ML-r2SCAN predicts that tetragonal intermetallic Hf₄TiPd [P4/mmm, no. 123] has an absorptive part of the interband relative permittivity at 0.75 eV of 53.
ML-r2SCAN predicts that hexagonal intermetallic Cr₂Fe₆Pd₅Rh [P6̄2m, no. 189] has an optical absorption per unit volume of a small spherical particle in water between 700 and 1350 nm of 3.9 μm²/μm³.
ML-r2SCAN predicts that Au2SbTe2 [P-3m1] has an optical dielectric constant (imaginary part, 633 nm) of 26.
ML-r2SCAN+rVV10 shifted to the HSE06 gap gives PdOF2 [Pca21] an estimated onset energy in excess of the band gap E_g of 0.11 eV.